A fitted model's guesses for possibly hypothetical materials (not calculations)

SnSe2 monolayer on a Mg(0001) electrode; ML-r2SCAN+rVV10 with HSE06 band edges (remark: this method failed a lab check); electron barrier: 0.1 eV